amorphous silicon-carbon-nitrogen-hydrogen (15 at.% Si, 29 at.% C, 11 at.% N and 45 at.% H, mass density 2.217 g cm⁻³)
functional: ML-r²SCAN
remark: a learned potential made the glass
low-frequency dielectric constant: 6.0

amorphous Ta68Al21Mo11 oxide
functional: ML-r²SCAN
remark: a learned potential made the glass
low-frequency dielectric constant: 15